{"formula": "Si0.84375Ge0.15625/AlAs0.9375P0.0625 on Si0.09375Ge0.90625(001)", "xc": "ML-HSE06 + spin-orbit coupling", "remark": "this method failed a lab check", "barrier height for holes going from Si₀.₈₄₃₇₅Ge₀.₁₅₆₂₅ to AlAs₀.₉₃₇₅P₀.₀₆₂₅ [eV]": 0.6}
{"formula": "Sn₂CrSc₅MgTe₄", "sg": "No. 164", "xc": "ML-r2SCAN meta-GGA", "G [GPa]": 36}
{"formula": "rhombohedral NaBiO₃(0001)/orthorhombic Ta₃N₅(001)", "xc": "ML-r2SCAN+rVV10 with HSE06 band edges", "barrier height for holes going from NaBiO₃ to Ta₃N₅ [eV]": -2.9}
{"formula": "lithium hexafluorohafnate", "sg": "No. 162", "xc": "ML-r2SCAN meta-GGA", "m_h* [m_e]": 6}
{"formula": "orthorhombic Cu₃Sn(001) on top of rhombohedral PdCoO₂(0001), fit 2", "xc": "ML-r2SCAN+rVV10", "remark": "this method failed a lab check", "work of interfacial separation [J/m^2]": 4.1}
{"formula": "β-(In₀.₁₂₅Ga₀.₈₇₅)₂O₃/β-(Al₀.₃₇₅Ga₀.₆₂₅)₂O₃ interface, pseudomorphic on β-Ga₂O₃(2̄01)", "xc": "an ML model of a dielectric-dependent hybrid + spin-orbit coupling", "remark": "this method failed a lab check", "barrier height for electrons going from β-In₀.₂₅Ga₁.₇₅O₃ to β-Al₀.₇₅Ga₁.₂₅O₃ [eV]": 0.6}
{"formula": "ScY₃Sr₃Te₈", "sg": "No. 166", "xc": "ML-r2SCAN+rVV10", "intraband plasma frequency [eV]": 2.8}
{"formula": "spinel Mg₂GeO₄(110) on top of cubic Bi₄Si₃O₁₂(110)", "xc": "ML-r2SCAN+rVV10", "remark": "this method failed a lab check", "work of interfacial separation [J/m^2]": 1.9}
{"formula": "Rh₃Pd₉Ga₃Sc₂₀Mg", "sg": "No. 193", "case": "(112̄2) facet", "xc": "ML-r2SCAN meta-GGA", "WF [eV]": 3.5}
{"formula": "Ti₈P", "sg": "No. 164", "case": "(0001) facet", "xc": "ML-r2SCAN meta-GGA", "surface energy per unit area [J/m^2]": 2.0}
{"formula": "NbInCa₂O₆", "sg": "No. 225", "xc": "ML-r2SCAN meta-GGA", "ion-clamped dielectric constant (r²SCAN)": 4.3}
{"formula": "MnCaPF", "sg": "No. 166", "xc": "ML-r2SCAN meta-GGA", "G [GPa]": 45}